Properties predicted by machine learning for possibly hypothetical materials (not first-principles results).

Compound & Symmetry & Case & Theory & Remark & Result \\
\hline
amorphous SnO$_2$–In$_2$O$_3$–Ga$_2$O$_3$ (90.7 mol% SnO$_2$, 8.2 mol% In$_2$O$_3$, 1.1 mol% Ga$_2$O$_3$) & - & - & ML-DFT-r2SCAN & a learned potential made the glass & static k value 14.8 \\
Fddd TiGe$_2$ (010)/P-3m1 TiTe$_2$ (0001) & - & - & ML-r2SCAN+rVV10 & this method failed a lab check & work of separation 0.58 J m⁻² \\
β-(Al$_x$Ga$_{1-x}$)$_2$O$_3$ (x = 0.125)/β-Al$_{0.75}$In$_{0.5}$Ga$_{0.75}$O$_3$ heterojunction on a (010) β-Al$_{0.5}$In$_{0.25}$Ga$_{1.25}$O$_3$ substrate & - & - & an ML model of a dielectric-dependent hybrid + SOC & this method failed a lab check & conduction band discontinuity ΔE$_c$ (positive if higher in β-Al$_{0.75}$In$_{0.5}$Ga$_{0.75}$O$_3$) -0.25 eV \\
1L-MoSe$_2$/Bi (01-12) & - & - & ML-r2SCAN+rVV10 & - & unrelaxed separation energy per unit area 0.36 J m⁻² \\
Fe$_3$Sb & #194 & (10-13) surface plane & ML-DFT-PBEsol & - & E$_{surf}$ 1.49 J m⁻² \\
As$_3$PO$_{10}$ & #100 & point defect $\mathrm{P_{i}}$ & ML-r2SCAN with HSE06 band edges & further charges may be stable & (+/0) defect level above the top of the valence band 3.20 eV \\
Sc5Ge2Bi & I4/mcm & (111) surface & ML-DFT-r2SCAN & - & E$_{surf}$ 1.21 J m⁻² \\
Pt$_7$Ni$_4$Cu$_4$ZrO$_{24}$ & #65 & - & ML-r2SCAN+U & - & effective mass of electrons 4.4 m0 \\
NiMnAs & #62 & - & ML-DFT-r2SCAN & without LO-TO splitting & highest phonon wavenumber at q = 0 (without LO–TO splitting) 270 cm^-1 \\
Re$_3$Cd/amorphous SiO$_2$ stack & - & - & ML-DFT-r2SCAN & a learned potential made the glass & unrelaxed interfacial separation energy per unit area 0.47 J m⁻² \\
RuCa$_3$O$_5$ & #19 & point defect $\mathrm{Ca_{O}}$, in the growth limit that most favours this defect & ML-r2SCAN with HSE06 band edges & further charges may be stable & formation energy with the Fermi level at midgap 4.77 eV \\
amorphous Ni50Y38Si12 oxide & - & - & ML-r2SCAN+rVV10 & a learned potential made the glass & mass per unit volume 5.04 g/cm³ \\
InAuPdSc & #216 & - & ML-DFT-r2SCAN & - & predicted band-gap energy 0.00 eV \\
TaHfO$_4$ & #65 & - & ML-PBEsol+U & - & electronic dielectric constant 5.50 \\
ordered Ba$_{0.5}$Ca$_{0.5}$ClF & #8 & - & ML-r2SCAN, without spin-orbit coupling, over all directions & - & effective mass of electrons 0.62 m0 \\
La$_5$P$_2$Ir$_6$ & #12 & point defect $\mathrm{V_{La}}^{0}$, La-rich & ML-DFT-r2SCAN & - & formation energy 3.66 eV \\
SiO$_2$ & #154 & point defect $\mathrm{F_{O}}$ & ML-DFT-r2SCAN & further charges may be stable & (+/0) defect level above the top of the valence band 4.91 eV \\
PtSi$_2$As$_4$ & #146 & - & ML-DFT-HSE06 & - & predicted band-gap energy 0.91 eV \\
Cmcm CaAg (010)/F-43m BAs (111)B & - & - & ML-r2SCAN+rVV10 with HSE06 band edges & this method failed a lab check & electron barrier height 1.35 eV \\
largely disordered LuTi/amorphous HfO$_2$ stack & - & - & ML-DFT-r2SCAN & a learned potential made the glass; this method failed a lab check & effective work function of the metal on the dielectric 3.40 eV \\
ordered AlSb$_{0.75}$As$_{0.25}$ & #215 & - & ML-DFT-r2SCAN & - & G 35.1 GPa \\
C$_{14}$H$_{13}$BrN$_2$O$_2$S & #2 & (101) surface plane & ML-r2SCAN+rVV10 & - & ionization potential (IP) 5.57 eV \\
Sc3As2S & Immm & (103) surface & ML-DFT-r2SCAN & - & E$_{surf}$ 0.69 J m⁻² \\
Cmce BaSiN$_2$ (010)/P-31m BaSb$_2$O$_6$ (10-11) & - & - & ML-r2SCAN+rVV10 & this method failed a lab check & work of separation 0.99 J m⁻² \\
BaSiSb$_2$ & #15 & - & ML-r2SCAN, without spin-orbit coupling, over all directions & - & effective mass of electrons 0.39 m0 \\
monolayer GaS on ZrTe2 & - & - & ML-r2SCAN+rVV10 & - & unrelaxed separation energy per unit area 0.23 J m⁻² \\
Hg0.0625Cd0.9375S0.3125Se0.5Te0.1875/In0.6875Ga0.3125As on In0.4375Ga0.5625As(001) & - & - & ML-HSE06 + SOC & this method failed a lab check & conduction band discontinuity ΔE$_c$ (positive if higher in In$_{0.6875}$Ga$_{0.3125}$As) -0.08 eV \\
TaNi$_2$Ga on a Si (001) substrate, with W segregation & - & - & ML-r2SCAN with HSE06 band edges & this method failed a lab check & electron barrier height 0.47 eV \\
Pd$_3$W/amorphous ZrO$_2$ stack & - & - & ML-DFT-r2SCAN & a learned potential made the glass & unrelaxed interfacial separation energy per unit area 1.25 J m⁻² \\
Ni (111)/PbF$_2$ (111) interface & - & - & ML-r2SCAN+rVV10 & this method failed a lab check & work of separation 0.82 J m⁻² \\
F-43m InSb(111)A on R-3 CaSnO3(0001) & - & - & ML-r2SCAN+rVV10 & this method failed a lab check & work of separation 0.63 J m⁻² \\
amorphous Fe$_{46}$Ga$_{17}$B$_{37}$ (at.%) & - & - & ML-DFT-r2SCAN & a learned potential made the glass & mass per unit volume 6.85 g/cm³ \\